Properties predicted by machine learning for possibly hypothetical materials.

Zn on Cu's site in Cu3PS4 [Pmn21] was studied in ML-r2SCAN with HSE06 band edges (remark: further charges may be stable), where its acceptor level (0/−) above Ev equals 1.8 eV.
Within ML-HSE06 + spin-orbit coupling, the In0.625Ga0.375As0.875P0.125/In0.4375Al0.5625As0.625P0.375 heterojunction on GaSb(001) (remark: this method failed a lab check) is found to have a valence band offset (In0.625Ga0.375As0.875P0.125 relative to In0.4375Al0.5625As0.625P0.375) of 0.3 eV.
the SnTi3O8 (100) surface [Cmmm, no. 65] was studied in ML-DFT-r2SCAN, where its ionization potential equals 7.7 eV.
amorphous Ga56Se44 was studied in ML-DFT-r2SCAN (remark: a learned potential made the glass), where its ε(0) equals 15.
the Sr0.5Pb0.5TiO3/NaSbO3 heterojunction on CaZr0.75Ti0.25O3(001) was studied in an ML model of a dielectric-dependent hybrid + spin-orbit coupling (remark: this method failed a lab check), where its valence band offset (Sr0.5Pb0.5TiO3 relative to NaSbO3) equals 1.8 eV.
Cs2SrAs2O6 [R-3m] was studied in ML-DFT-r2SCAN, where its bulk modulus B equals 54 GPa.
La2Ga3Sn5Au9 [P4mm] was studied in ML-DFT-r2SCAN, where its plasma energy equals 4.5 eV.
AlCr4AgSnSe10 [C2/c, no. 15] was studied in ML-r2SCAN and PBEsol+U, where its electronic contribution to the dielectric constant equals 14.
Within ML-DFT-r2SCAN, the NbNi3 (101) surface [I4/mmm, no. 139] is found to have a specific surface energy of 2.9 J/m2.
a solid solution of yttrium in aluminum at a temperature of 900 K was studied in ML-DFT-r2SCAN, where its Gibbs free energy of grain boundary segregation equals -0.9 eV.
the Rb6Y2Ho3LuSe12 (001) surface [P2/m, no. 10] was studied in ML-r2SCAN+rVV10 (remark: 4f levels left out), where its ionization potential equals 1.7 eV.
Within ML-DFT-r2SCAN, the (010) surface of Cs2LiPO4 [Cmc21] is found to have an ionization potential of 3.8 eV.
Within ML-r2SCAN+rVV10 with HSE06 band edges, the Si3N4 (0001) [P63/m]/CaMg2Bi2 (10-11) [P-3m1] heterojunction is found to have a valence band offset (Si3N4 relative to CaMg2Bi2) of -2.3 eV.
Interstitial H in Cu2ZnGeTe3S [Cm] was studied in ML-DFT-HSE06 (remark: further charges may be stable), where its donor level (+/0) above Ev equals 0.5 eV.
Within ML-DFT-r2SCAN, the (010) surface of ThAl2Fe4C2 [Pmm2] is found to have an electron work function of 3.8 eV.
Ag3Au2In [P-3m1, no. 164] was studied in ML-r2SCAN, from the Fermi surface, where its ⟨ωp⟩ equals 8.1 eV.